# Neural-network predictions for materials that may not exist (not calculations)

non-crystalline Si₁₄As₄₄Sb₁₀Se₆S₂₆ (at.%) | ML-r2SCAN+D3 (remark: a learned potential made the glass) | ΔE_f: -0.1 eV/atom
TiAl(101) [P4/mmm]/SrS(100) [Fm3̄m] junction | ML-r2SCAN+rVV10 (remark: this method failed a lab check) | ideal work of separation: 0.8 J m-2
LaY₂Al₉ [R3̄m], (101̄4) surface plane | ML-DFT-r2SCAN | work function: 3.7 eV
Ru(101̄0)/single-layer GeS junction | ML-r2SCAN+rVV10 | work per unit area to rigidly separate the interface: 3.8 J m-2
HfMn₂C₂ [Immm], (010) surface plane | ML-DFT-r2SCAN | surface energy σ: 1.9 J m-2
BeCdGe2P4 [I-4] | ML-r2SCAN+rVV10 | mean κ_lat at 300 K with no phonon–isotope scattering (r2SCAN phonon BTE): 22 W/(m·K)
NpNb2Ag4SbS12 [Cm] | an ML model of an optimally tuned hybrid with spin-orbit coupling | estimated electronic band gap: 1.2 eV
InAlAs (In fraction 0.3125)/InP, coherently strained to (001)-oriented AlP | ML-HSE06 + spin-orbit coupling (remark: this method failed a lab check) | hole barrier from the first layer into the second layer: 0.1 eV
BaZr0.5Ti0.5O3/NaTaO3 on SrHfO3(001) | an ML model of a dielectric-dependent hybrid + spin-orbit coupling (remark: this method failed a lab check) | hole barrier from the first layer into the second layer: -0.1 eV
Ba2SrY2Ti3N8 [Cmcm] | ML-DFT-r2SCAN | r2SCAN-calculated ε_inf: 7.6
IrPtBe₄ [F222] | ML-DFT-r2SCAN | ΔH_f: -0.6 eV/atom
PtN₂S₂ [C2/m], Si substituting for N (Si_N) | ML-DD-RSH-CAM (remark: further charges may be stable) | (0/-) level relative to the valence band maximum: 2.4 eV
Re(PO₄)F [C2/c] | ML-DFT-HSE06 | high-frequency dielectric constant ε_∞: 3.5
non-crystalline Zr₀.₇₃Si₀.₂₇O₁.₈₂₅N₀.₁₁₇ | ML-r2SCAN with HSE06's shift (remark: a learned potential made the glass; this method failed a lab check) | estimated Tauc gap energy E_T: 4.6 eV
Ti16B31C [P-6m2], (10-12) surface | ML-RPBE | adsorption energy of atomic nitrogen at the GGA-RPBE level: -1.6 eV
AlPd9 [I-4] | ML-DFT-r2SCAN | resistivity ρ at 300 K: 18 μΩ·cm
monolayer ZrNCl on Cu3Au(111) | ML-r2SCAN+rVV10 with HSE06 band edges (remark: this method failed a lab check) | n-type Schottky barrier height: 0.2 eV
Pr2CuSn4 [C2] | ML-DFT-r2SCAN | ΔH_f: -0.6 eV/atom
stannite Ag₂ZnSnS₄, interchange of one Ag atom and one Zn atom, charge: 0 | ML-r2SCAN+rVV10 | energy cost of swapping two nearby atoms: 0.2 eV
CdAs [Pbca] | ML-DFT-r2SCAN (remark: without LO-TO splitting) | ω_max(Γ): 237 1/cm
amorphous SiO₂/HfO₂ interface modified by an oxide layer of 50 at.% In and 50 at.% Lu on a cation basis | ML-DFT-r2SCAN (remark: a learned potential made the glass; this method failed a lab check; the HfO2 is largely crystalline) | ΔV_th: -0.17 V
film of Sb(0001) on MnP-type IrSi(011) | ML-r2SCAN+rVV10 (remark: this method failed a lab check) | ideal work of separation: 1.1 J m-2
C2/m Hf2Te(001) on Pm-3m ScPt3(111) | ML-r2SCAN+rVV10 (remark: this method failed a lab check) | ideal work of separation: 2.5 J m-2
Pd₃B [Imm2] | ML-DFT-r2SCAN (remark: without LO-TO splitting) | ω_max(Γ): 544 1/cm